Crystal & Method & Remark & Electron injection barrier [eV] \\
\hline
tetragonal TaAs(001)/orthorhombic Cu$_{2}$ZnSiS$_{4}$(110) stack & ML-r²SCAN+rVV10 with HSE06 band edges & this method failed a lab check & 1.45 \\
cubic NdCd(110)/monoclinic Bi$_{2}$In$_{4}$S$_{9}$(001) stack & ML-r²SCAN+rVV10 with HSE06 band edges & this method failed a lab check; 4f levels left out & 0.28 \\
I41/amd YSi2(001) on Fd-3m ZnAl2O4(111) & ML-r²SCAN+rVV10 with HSE06 band edges & this method failed a lab check & 2.18 \\
P63/mmc Hf3Al3C5(0001) on P42/mnm TiO2(100) & ML-r²SCAN+rVV10 with HSE06 band edges & this method failed a lab check & 0.54 \\
Pm-3m TmIn3(100) on Fd-3m Y2Ti2O7(100) & ML-r²SCAN+rVV10 with HSE06 band edges & this method failed a lab check; 4f levels left out & 0.42 \\
Fm-3m ErAs(100) on R-3m RbNdO2(10-14) & ML-r²SCAN+rVV10 with HSE06 band edges & this method failed a lab check; 4f levels left out & 1.50 \\
P4/mmm MnGa(001) on P-3m1 SrZn2P2(0001) & ML-r²SCAN+rVV10 with HSE06 band edges & this method failed a lab check & 0.58 \\
cubic SrMg(110)/cubic SrTiO$_{3}$(100) stack, fit 2 & ML-r²SCAN+rVV10 with HSE06 band edges & this method failed a lab check & 0.06 \\
P4/mmm Ba2Nb5O9(001) on I4mm BaSrTi2O6(100) [perovskite (110)] & ML-r²SCAN+rVV10 with HSE06 band edges & this method failed a lab check & 0.12 \\
rhombohedral LiPb(01$\bar{1}$2)/monoclinic Y$_{2}$GeO$_{5}$(10$\bar{1}$) stack & ML-r²SCAN+rVV10 with HSE06 band edges & this method failed a lab check & 1.12 \\
hexagonal Hf(10$\bar{1}$1)/trigonal BaSb$_{2}$O$_{6}$(11$\bar{2}$0) stack & ML-r²SCAN+rVV10 with HSE06 band edges & this method failed a lab check & 0.39 \\
orthorhombic Nb$_{3}$B$_{4}$(001)/rhombohedral Sb$_{2}$TeSe$_{2}$(0001) stack & ML-r²SCAN+rVV10 with HSE06 band edges & this method failed a lab check & -0.11 \\
cubic Au(100)/cubic SiGe(110) stack & ML-r²SCAN+rVV10 with HSE06 band edges & this method failed a lab check & 0.84 \\
monoclinic Pt$_{6}$Si$_{5}$(001)/rhombohedral NaRhO$_{2}$(10$\bar{1}$4) stack & ML-r²SCAN+rVV10 with HSE06 band edges & this method failed a lab check & 1.77 \\
tetragonal Sr$_{2}$Nb$_{5}$O$_{9}$(001)/rhombohedral Ca$_{2}$PI(10$\bar{1}$4) stack & ML-r²SCAN+rVV10 with HSE06 band edges & this method failed a lab check & 1.05 \\
orthorhombic Ti$_{3}$B$_{4}$(001)/tetragonal ZrSiO$_{4}$(110) stack & ML-r²SCAN+rVV10 with HSE06 band edges & this method failed a lab check & 1.42 \\
TaN(10$\bar{1}$0) [P$\bar{6}$2m]/cubic ZnTe(110) stack & ML-r²SCAN+rVV10 with HSE06 band edges & this method failed a lab check & 0.94 \\
P4/mmm FePt(101) on Fm-3m PbSe(110) & ML-r²SCAN+rVV10 with HSE06 band edges & this method failed a lab check & -0.32 \\
P21/m MoTe2(001) on Pnma Sb2S3(101) & ML-r²SCAN+rVV10 with HSE06 band edges & this method failed a lab check & 0.56 \\
P63/mmc Ti2AlN(0001) on R-3m Bi2Te3(0001) & ML-r²SCAN+rVV10 with HSE06 band edges & this method failed a lab check & -0.68 \\
orthorhombic Y$_{3}$Ge$_{5}$(011)/cubic MgAl$_{2}$O$_{4}$(100) stack & ML-r²SCAN+rVV10 with HSE06 band edges & this method failed a lab check & 3.04 \\
Fm-3m TiC(100) on Pnma MgB4(100) & ML-r²SCAN+rVV10 with HSE06 band edges & this method failed a lab check & 1.11 \\
cubic Au(111)/monoclinic SrBiO$_{3}$(10$\bar{1}$) stack & ML-r²SCAN+rVV10 with HSE06 band edges & this method failed a lab check & 0.31 \\
Pm-3m LaB6(111) on P-6m2 GaSe(0001) & ML-r²SCAN+rVV10 with HSE06 band edges & this method failed a lab check & 0.22 \\
hexagonal ScB$_{2}$(0001)/rhombohedral IrF$_{3}$(11$\bar{2}$0) stack & ML-r²SCAN+rVV10 with HSE06 band edges & this method failed a lab check & 2.20 \\
hexagonal WC(10$\bar{1}$0)/orthorhombic MgTe$_{2}$O$_{5}$(110) stack, fit 2 & ML-r²SCAN+rVV10 with HSE06 band edges & this method failed a lab check & 2.16 \\
P42/mnm CrO2(100) on Pnnm FeP2(101) & ML-r²SCAN+rVV10 with HSE06 band edges & this method failed a lab check & 0.89 \\
tetragonal Sn(100)/orthorhombic SrSnO$_{3}$(101) stack, fit 2 & ML-r²SCAN+rVV10 with HSE06 band edges & this method failed a lab check & 0.35 \\
hexagonal Hf(10$\bar{1}$0)/tetragonal Ba$_{4}$Sb$_{2}$O(001) stack & ML-r²SCAN+rVV10 with HSE06 band edges & this method failed a lab check & -0.06 \\
hexagonal Ti(0001)/monoclinic SnNb$_{2}$O$_{6}$(100) stack & ML-r²SCAN+rVV10 with HSE06 band edges & this method failed a lab check & 0.32 \\
trigonal SiTe$_{2}$(01$\bar{1}$1)/orthorhombic DyCl$_{3}$(010) stack & ML-r²SCAN+rVV10 with HSE06 band edges & this method failed a lab check; 4f levels left out & 1.12 \\
tetragonal W$_{2}$B(101)/trigonal SiO$_{2}$(01$\bar{1}$1) stack & ML-r²SCAN+rVV10 with HSE06 band edges & this method failed a lab check & 3.24 \\